interface between Cu(001) and LaPO₄(001) by ML-r2SCAN+rVV10 (remark: this method failed a lab check) -> work of separation (WoS) 0.76 J m⁻²
interface between Sr(111) and MgO(001) by ML-r2SCAN+rVV10 (remark: this method failed a lab check) -> work of separation (WoS) 0.38 J m⁻²
Pb(111) on MgSiN2(010) (β-NaFeO2 structure) by ML-r2SCAN+rVV10 (remark: this method failed a lab check) -> work of separation (WoS) 0.68 J m⁻²
Pb(111) on V-ended V3Si(111) (A15 structure) by ML-r2SCAN+rVV10 (remark: this method failed a lab check) -> work of separation (WoS) 2.15 J m⁻²
Bi(0001) on PbF2(110) (fluorite structure) by ML-r2SCAN+rVV10 (remark: this method failed a lab check) -> work of separation (WoS) 0.23 J m⁻²
interface between Au(001) and NbC(110) by ML-r2SCAN+rVV10 (remark: this method failed a lab check) -> work of separation (WoS) 2.83 J m⁻²
interface between Rh(111) and rock salt-structured TaN(001) by ML-r2SCAN+rVV10 (remark: this method failed a lab check) -> work of separation (WoS) 4.30 J m⁻²
interface between Al(001) and MoO₂(1̄01) by ML-r2SCAN+rVV10 (remark: this method failed a lab check) -> work of separation (WoS) 2.05 J m⁻²
interface between La(111) and BaWO₄(001) by ML-r2SCAN+rVV10 (remark: this method failed a lab check) -> work of separation (WoS) 1.10 J m⁻²
interface between La(111) and polar orthorhombic hafnia-structured ZrO₂(210) by ML-r2SCAN+rVV10 (remark: this method failed a lab check) -> work of separation (WoS) 1.74 J m⁻²
interface between Ba(110) and B-terminated TiB₂(0001) by ML-r2SCAN+rVV10 (remark: this method failed a lab check) -> work of separation (WoS) 3.16 J m⁻²
interface between Li(110) and CaF₂(111) by ML-r2SCAN+rVV10 (remark: this method failed a lab check) -> work of separation (WoS) 0.41 J m⁻²
Zn(0001) on TiN(110) (rock salt structure) by ML-r2SCAN+rVV10 (remark: this method failed a lab check) -> work of separation (WoS) 2.18 J m⁻²
interface between Sn(100) and KCl(001) by ML-r2SCAN+rVV10 (remark: this method failed a lab check) -> work of separation (WoS) 0.24 J m⁻²
Na(110) on W-ended W2B(001) (CuAl2 structure) by ML-r2SCAN+rVV10 (remark: this method failed a lab check) -> work of separation (WoS) 1.52 J m⁻²
interface between NiAl(110) and Sc₂O₃(110) by ML-r2SCAN+rVV10 (remark: this method failed a lab check) -> work of separation (WoS) 1.18 J m⁻²
Nb(110) on Ta2O5(100) (B-type pentoxide structure) by ML-r2SCAN+rVV10 (remark: this method failed a lab check) -> work of separation (WoS) 2.40 J m⁻²
interface between Mg(0001) and Ta₂B(101) by ML-r2SCAN+rVV10 (remark: this method failed a lab check) -> work of separation (WoS) 2.69 J m⁻²
interface between Pt(001) and TaN-terminated ε-TaN-structured TaN(0001) by ML-r2SCAN+rVV10 (remark: this method failed a lab check) -> work of separation (WoS) 2.89 J m⁻²
interface between CuZn(110) and SrF₂(110) by ML-r2SCAN+rVV10 (remark: this method failed a lab check) -> work of separation (WoS) 0.43 J m⁻²
interface between Ta(110) and TaN-terminated ε-TaN-structured TaN(0001) by ML-r2SCAN+rVV10 (remark: this method failed a lab check) -> work of separation (WoS) 4.68 J m⁻²
Zn(0001) on Nb2C(01−12) (anti-CdI2 structure) by ML-r2SCAN+rVV10 (remark: this method failed a lab check) -> work of separation (WoS) 2.95 J m⁻²
K(110) on Ta3N5(011) (pseudobrookite structure) by ML-r2SCAN+rVV10 (remark: this method failed a lab check) -> work of separation (WoS) 0.86 J m⁻²
Pd(001) on N-ended Ta2N(11−21) (ε-Fe2N structure) by ML-r2SCAN+rVV10 (remark: this method failed a lab check) -> work of separation (WoS) 3.17 J m⁻²